Calculated results with some random noise added

formula, space group, case, theory, remark, result
wurtzite GaN, -, nearest-neighbour configuration of a vacancy on the Ga sublattice and the S-on-N substitution, approximate HSE06, S_N–v_Ga can rearrange into a lower defect, pair binding energy (S_N(+1) + v_Ga(-3) → S_N–v_Ga(-2)) 2.62 eV
zinc-blende InP, -, oxygen on the phosphorus site next to oxygen at a phosphorus site, approximate HSE06, -, binding energy (positive if they attract) (O_P(+1) + O_P(+1) → O_P–O_P(+2)) 0 eV
zinc-blende GaAs, F-43m, substitutional B on the Ga site and Sn occupying one Ga site side by side, approximate HSE06, -, pair binding energy for a Fermi level at mid-gap 0.28 eV
wurtzite ZnO, P63mc, Ag_Zn substitutional defect with Li on the Zn sublattice as its nearest neighbour, approximate HSE06, Li_Zn probably holds its hole too weakly here, binding energy of the pair in charge state 0 0.59 eV
polar orthorhombic HfO2, Pca21, one Sr atom in place of a host Hf atom paired with one Sr atom in place of a host Hf atom at nearest-neighbour distance, approximate HSE06, the host may rearrange around Sr_Hf–Sr_Hf(+2), +2/0 thermodynamic level below the CBM 5.8 eV
bixbyite In2O3, -, N_O-Zn_In complex, approximate HSE06, -, binding energy of the +2 complex 2.34 eV
w-AlN, -, Hf substituting for Al paired with an Al vacancy, approximate HSE06, v_Al can rearrange into a lower defect, binding energy for Hf_Al(+1) + v_Al(0) → Hf_Al–v_Al(+1) 0.45 eV
wurtzite BeO, -, N_O–V_O complex carrying total charge +1, approximate r2SCAN, -, migration barrier (within the (0 0 1) plane) 2.08 eV
HfSiO4, I41/amd, Ti_Hf substitutional defect immediately neighbouring Al substituting for Si, approximate HSE06, -, +2/+1 charge-state transition energy above the VBM -0.08 eV
BN, F-43m, "diffusing Cr interstitials carrying total charge 0, zinc-blende", approximate HSE06, At the highest saddle the closed shell isn't the lowest electronic state, activation energy for migration (in all three dimensions) 4.37 eV
rutile GeO2, P42/mnm, V_O vacancy beside arsenic replacing a germanium atom, approximate HSE06, -, binding energy (positive if they attract) (between neutral defects) 1.45 eV
β-Si3N4, -, Al in place of one Si atom paired with substitutional C on the Si sublattice, approximate HSE06, -, location of ε(-2/-3) above the valence band edge 4.44 eV
cubic Sc2O3, Ia-3, complex of Al on the Sc site and Al in place of one Sc atom, approximate HSE06, -, binding energy at E_F = the host's own trapped hole's level -0.3 eV
diamond cubic Si, Fd-3m, C interstitial as a nearest neighbour of one Te atom in place of a host Si atom, approximate HSE06, the host may rearrange around Te_Si–C_i(0), binding energy of the neutral pair 1.46 eV
C, -, "vacancy-mediated In_C (V_C partner) with charge +1, diamond-cubic", approximate HSE06, At the highest saddle the closed shell isn't the lowest electronic state, diffusion barrier (in all three dimensions) 11.64 eV
W, Im-3m, "Re migration by the vacancy mechanism, bcc, on W's site, paired with a vacancy of W", approximate r2SCAN, "The final single points moved r2SCAN's barrier by +0.27 eV, so it depends on the k-points, or on which electronic state a run finds", migration barrier (in all three dimensions) 2.33 eV
α-quartz SiO2, P3221, single Ga atom replacing Si and P on the Si sublattice on neighbouring sites, approximate HSE06, the host may rearrange around Ga_Si–P_Si(-2), (0/-2) level measured from the valence band maximum 6.35 eV
HfZrO4, Pc, "Mg on Hf's site next to W on Hf's site, an ordered alloy", approximate HSE06, the host may rearrange around Mg_Hf–W_Hf(+2), +2/+1 thermodynamic level below the CBM 4.72 eV
α-Al2O3, R-3c, C substituting for O adjacent to the O vacancy, approximate HSE06, -, +1/0 thermodynamic level below the CBM 3.79 eV
monoclinic ZrO2, -, one Hf atom in place of a host Zr atom in the first coordination shell of a vacant O site, approximate HSE06, -, association energy for Hf_Zr(0) + v_O(-1) → Hf_Zr–v_O(-1) 0.24 eV
β-Ga2O3, C2/m, 1NN complex of the C_O substitutional defect with Ge substituting for Ga, approximate HSE06, C_O–Ge_Ga(+5) may not be converged; the host may rearrange around C_O–Ge_Ga(+5), charge-conserving binding energy for C_O(+4) + Ge_Ga(+1) → C_O–Ge_Ga(+5) -1.14 eV
4H-SiC, -, O on C's site next to a vacancy of C, approximate HSE06, -, transition level above valence band (+4/+2) 0.4 eV
InGaZnO4, P2/m, "N on O's site next to a vacancy of O, an ordered alloy", approximate HSE06, the host may rearrange around N_O–v_O(+4); N_O–v_O(+4) may not be converged; the host may rearrange around N_O(+2), pair binding energy at total charge +4 -0.44 eV
cubic ZnS, -, Ag in place of one Zn atom paired with substitutional Na on the Zn sublattice, approximate HSE06, -, ε(0/-1) measured down from the conduction band edge 2.87 eV
tetragonal SrTiO3, I4/mcm, complex of La in place of one Sr atom and a missing Sr atom, approximate HSE06, "sensitive to the host's soft mode; the perfect host can distort, which the reference lacks; the host may rearrange around v_Sr(0)", "binding energy, neutral complex from neutral partners 2.42 eV"
Y2O3, -, "interstitially diffusing Mn in charge state +2, bixbyite, unpaired electrons: 5", approximate r2SCAN, -, diffusion barrier (in all three dimensions) 1.08 eV
MgO, Fm-3m, one Li atom in place of a host Mg atom directly beside one Li atom in place of a host Mg atom, approximate HSE06, -, energy gain upon Li_Mg(0) + Li_Mg(0) → Li_Mg–Li_Mg(0) -0.15 eV
cubic BAs, -, Si_As-V_B pair, approximate HSE06, -, reaction energy gain for Si_As(-1) + v_B(0) + h⁺ → Si_As–v_B(0) 0.84 eV
fcc Ag, "Fm-3m, #225", vacancy-mediated vanadium diffusion on the silver sublattice, approximate r2SCAN meta-GGA, -, migration barrier (in all three dimensions) 0.38 eV